Surrogate-model predictions

I4/mmm MoSi2(101) on I41md NbAs(103)
functional: ML-estimated r²SCAN+rVV10
work of separation per unit area: 2.22 J/m²

HoTe (100) (Fm-3m)/InP (110) (F-43m) junction
functional: ML-estimated r²SCAN+rVV10
remark: this method failed a lab check: work of separation
work of separation per unit area: 0.86 J/m²

PtSn2 (111) (Fm-3m)/MgI2 (0001) (P-3m1) junction
functional: ML-estimated r²SCAN+rVV10
remark: this method failed a lab check: work of separation
work of separation per unit area: 0.25 J/m²

K3OI (110) (Pm-3m)/La2Zr2O7 (110) (Fd-3m) junction
functional: ML-estimated r²SCAN+rVV10
work of separation per unit area: 0.64 J/m²

Ti2GaC (0001) (P6_3/mmc)/ThN (111) (Fm-3m) junction
functional: ML-estimated r²SCAN+rVV10
work of separation per unit area: 3.69 J/m²

TmAu (110) (Pm-3m)/HfB12 (110) (Fm-3m) junction
functional: ML-estimated r²SCAN+rVV10
work of separation per unit area: 3.51 J/m²

MoN (11-20) (P6_3mc)/Ta5Si3 (101) (I4/mcm) junction
functional: ML-estimated r²SCAN+rVV10
work of separation per unit area: 4.71 J/m²

Pm-3n Mo3Ga(111) on P-3m1 MgI2(0001)
functional: ML-estimated r²SCAN+rVV10
remark: this method failed a lab check: work of separation
work of separation per unit area: 0.78 J/m²

FeNi (001) (P4/mmm)/BN (0001) (P6_3/mmc) junction
functional: ML-estimated r²SCAN+rVV10
remark: this method failed a lab check: work of separation
work of separation per unit area: 0.92 J/m²

Pnma Ni2Ge(101) on Im-3m Ta(110)
functional: ML-estimated r²SCAN+rVV10
work of separation per unit area: 4.5 J/m²

LaCd (110) (Pm-3m)/CuGaS2 (101) (I-42d) junction
functional: ML-estimated r²SCAN+rVV10
remark: this method failed a lab check: work of separation
work of separation per unit area: 1.81 J/m²

MoSi2 (001) (I4/mmm)/In2Ge2O7 (110) (C2/m) junction
functional: ML-estimated r²SCAN+rVV10
remark: this method failed a lab check: work of separation
work of separation per unit area: 2.18 J/m²